Surrogate-model predictions

ML-estimated HSE06 run on m-HfO2, vanadium interstitial neighboring fluorine substituting for oxygen finished: E_b (isolated defects minus complex) for neutral defects = 1.08 eV